Machine-learning estimates, not calculations

ML-estimated HSE06 gives Se on O's site next to interstitial O in HfZrO4 [Pc] (an ordered alloy) a defect-pair binding energy for Se_O(-2) + O_i(-2) → Se_O–O_i(-4) of 0.46 eV. ML-predicted HSE06 gives the O interstitial as a nearest neighbour of one O atom in an interstitial position in diamond-cubic Ge [Fd-3m] a binding energy (positive if they attract) (O_i(0) + O_i(0) → O_i–O_i(0)) of 0.6 eV. ML-estimated HSE06 predicts that the nearest-neighbour configuration of a single Sn atom replacing Ga and a single Fe atom replacing Zn in crystalline InGaZnO4, with Ga and Zn ordered in rows has a binding energy (positive if they attract) (Fermi level at mid-gap) of -0.34 eV. estimated HSE06 gives an As atom occupying a N site paired with N replacing an Al atom in wurtzite AlN [P63mc] an energy gain upon As_N(0) + N_Al(+1) → As_N–N_Al(+1) of 2.52 eV. ML-HSE06 predicts that substitutional F on the O site and Si at a site normally held by O on neighbouring sites in low quartz (SiO2) has a pair binding energy (F_O(+1) + Si_O(+2) → F_O–Si_O(+3)) of -0.98 eV. estimated HSE06 predicts that the Nb_Ga-Y_Ga complex in zinc-blende GaP has a binding energy (Fermi level at mid-gap) of 0.14 eV. surrogate HSE06 predicts that In on Ga's site next to a vacancy of N in wurtzite GaN has a binding energy for In_Ga(0) + v_N(+1) → In_Ga–v_N(+1) of 0.57 eV. ML-estimated HSE06 predicts that an empty Hf lattice site paired with substitutional Ba on the Hf site at nearest-neighbour distance in monoclinic HfO2 [P21/c] has a binding energy with pair and constituents neutral of 2.66 eV. estimated HSE06 predicts that a Pt atom occupying a Si site next to a Fe atom at an interstitial site in silicon has a binding energy of the neutral pair of 0.99 eV. ML-HSE06 gives a complex of a vacant tin site and interstitial chlorine in tetragonal rutile SnO2 a pair binding energy at total charge +2 of 2.51 eV. ML-estimated HSE06 predicts that Ag on Zn's site next to Ca on Zn's site in B4 ZnO has a binding energy (positive if they attract) (between neutral defects) of 0.1 eV. ML-HSE06 predicts that Cl occupying one C site and the O-on-Si substitution side by side in 4H-SiC has a binding energy with the Fermi level at mid-gap of 3.4 eV.